To the reader: each result here is what a machine-learned model estimates the named functional would give, not a calculation or measurement. Some random noise has been added.

Note that the ML-estimated r2SCAN segregation energy (minimum dopant energy over interface sites minus its energy within the semiconductor) for the Zn-on-Si substitution sitting between the Y2In film and the Si(111) surface (remark: an idealized interface) is -2.2 eV.
What does ML-estimated r2SCAN give for the segregation energy (final minus initial energy as the dopant leaves the semiconductor interior for the best interface site) of one Co atom in an interstitial position in the interfacial region of Ga/SiGe(110) (remark: an idealized interface)? -2.73 eV.
Estimated segregation energy for Al occupying one Si site at the junction of IrO2 (rutile type) and Si(001) (remark: an idealized interface) (ML-estimated r2SCAN): -1.7 eV.
Note on F at an interstitial site where Ru meets Si(111) (remark: an idealized interface): dopant segregation energy (positive if the dopant prefers the semiconductor interior to every interface site) with ML-estimated r2SCAN is -1.32 eV.
Density functional theory with ML-estimated r2SCAN puts the interface segregation energy for Sb substituting for Si located at the Si(001)/PtIn2 boundary (remark: an idealized interface) at -1.3 eV.
In the ML-estimated r2SCAN description of Na at an interstitial site at an interface site in the Os/Si(001) stack (remark: an idealized interface), the segregation energy (final minus initial energy as the dopant leaves the semiconductor interior for the best interface site) is -1.8 eV.
